Estimates, from a fitted model

Columns: ML-estimated coefficient of thermal conductivity [W m⁻¹ K⁻¹]; ML-estimated enthalpy of formation [eV/atom]
KNbAs2O8 2.70, -1.98
LiAg9Te5 0.229, -0.22
Mn3Sn2Te6 1.17, -0.39
Na6Al2ZnSnP6 1.61, -0.57
SeF4 1.28, -1.68
GdTeSe 9.5, -1.59
Ba2MgSb2 (Cmc21) 0.89, -1.07
C0.4I0.6F3 0.92, -1.43
tetragonal RbAg5Te3 (No. 136) 0.190, -0.34
YBiAu 1.79, -0.74
Ca2HfSiO6 3.93, -3.57
monoclinic CdAsSe3 (No. 12) 0.97, -0.31
tetragonal CsPb2F5 (No. 140) 0.59, -2.47
CaF4Mg 5.00, -4.07
Zn2O 8.3, -0.97
As2BF9 1.16, -2.38